formula; symmetry; case; method; remark; result
monoclinic Ca4GeN4; #14; at T = 300 K; ML-r2SCAN meta-GGA; -; isotopically pure κph 3.6 W/m-K
Fm-3m PbTe(100) on Fd-3m Si(110); -; -; ML-r²SCAN+rVV10; this method failed a lab check; interfacial work of separation 1.07 J/m^2
a-Al2O3 with a W3Ir overlayer; -; -; ML-r2SCAN meta-GGA; a learned potential made the glass; unrelaxed W_sep 2.52 J/m^2
Ni3Sb on InGaAs2(001); -; -; ML-r²SCAN with HSE06 band edges; this method failed a lab check; n-SBH -0.01 eV
ditantalum boride/gallium nitride (10-10) interface; -; -; ML-r²SCAN with HSE06 band edges; this method failed a lab check; n-SBH 0.67 eV
La in Ag at 700 K; -; -; ML-r2SCAN meta-GGA; -; free energy change per solute atom on segregation from the bulk to grain boundaries -0.91 eV
ZnAs2; P43212; C on As's site; ML-r²SCAN with HSE06 band edges; further charges may be stable; acceptor level (0/-) above Ev 0.16 eV
cubic Cs2NaYF6; #225; -; ML-r2SCAN meta-GGA; -; static relative permittivity 7.6
cubic Sr4GdCu4As7; #216; -; ML-r2SCAN meta-GGA; -; Drude plasma frequency 3.47 eV
AlFe11N12; Pmc21; (310) surface; ML-r²SCAN+rVV10; -; surface energy γ 1.89 J/m^2
monoclinic KHgO; #12; -; ML-HSE06 hybrid DFT; -; predicted band-gap energy 2.45 eV
aluminum arsenide/In0.25Al0.75As0.25Sb0.75 interface, (001) orientation, at the in-plane lattice constant of AlSb; -; -; ML-HSE06+SOC; this method failed a lab check; ΔEc (In0.25Al0.75As0.25Sb0.75 relative to AlAs) 0.64 eV
triclinic AgAlSe2; #2; Al antisite on the Se site (Al_Se), Δμ at the growth limit of lowest defect ΔHf; ML-r²SCAN+rVV10 with HSE06 band edges; further charges may be stable; formation energy (EF = Eg/2) 4.24 eV
amorphous Hf64Sr14B12Ge10 oxide; -; -; ML-r²SCAN+rVV10; a learned potential made the glass; mass density (ρ) 7.46 g/cm³
a-HfO2 with a largely disordered ReTl overlayer; -; -; ML-r2SCAN meta-GGA; "a learned potential made the glass; this method failed a lab check"; eWF 4.07 eV
tetragonal ordered Na0.5Li0.5GaSe2; #82; (110)-oriented surface; ML-r²SCAN+rVV10; -; ionization energy 5.93 eV